Machine-learning estimates, not calculations

{"compound": "NiAl (110)–Sn-terminated Zr2SnC (0001) interface", "method": "ML-predicted r2SCAN+rVV10", "remark": "this method has passed no lab check, and failed one on pairs that react", "work of separation [J/m²]": 2.3}
{"compound": "skutterudite CoSb3 (110)/cubic YNiBi (110)", "method": "ML-predicted r2SCAN+rVV10", "work of separation [J/m²]": 1.9}
{"compound": "F-43m BeTe(111)A on P63mc ZnS(0001)A", "method": "ML-predicted r2SCAN+rVV10", "work of separation [J/m²]": 1.2}
{"compound": "bcc Na (110)/monoclinic CuAl (001)", "method": "ML-predicted r2SCAN+rVV10", "work of separation [J/m²]": 1.4}
{"compound": "cubic Ba3SnO (110)/tetragonal CoPt (101)", "method": "ML-predicted r2SCAN+rVV10", "work of separation [J/m²]": 1.4}
{"compound": "orthorhombic Ru2Si (001)/cubic Ge (100)", "method": "ML-predicted r2SCAN+rVV10", "remark": "this method failed a lab check: work of separation", "work of separation [J/m²]": 3.4}
{"compound": "tetragonal NbP (101)/hexagonal V2AlC (0001)", "method": "ML-predicted r2SCAN+rVV10", "work of separation [J/m²]": 4.5}
{"compound": "P63/mcm Sc5Ge3(10-10) on R-3m B13C2(01-12)", "method": "ML-predicted r2SCAN+rVV10", "work of separation [J/m²]": 4.1}
{"compound": "hexagonal Sm (0001)/oP10-CrB4 (001)", "method": "ML-predicted r2SCAN+rVV10", "work of separation [J/m²]": 3.5}
{"compound": "cubic KBr (100)/rhombohedral AgScO2 (01-12)", "method": "ML-predicted r2SCAN+rVV10", "work of separation [J/m²]": 0.4}
{"compound": "TaN (10-10) [P-6m2]/cubic CdSe (110)", "method": "ML-predicted r2SCAN+rVV10", "remark": "this method failed a lab check: work of separation", "work of separation [J/m²]": 0.5}
{"compound": "TaN (10-10) [P-62m]/wolframite InNbO4 (010)", "method": "ML-predicted r2SCAN+rVV10", "remark": "this method failed a lab check: work of separation", "work of separation [J/m²]": 3}